Estimated by a model fitted to DFT

ML-r2SCAN+rVV10 predicts that WN(10-10) (P-6m2) grown on Bi4Se3(0001) (R-3m) has a work of separation of 0.5 J/m^2.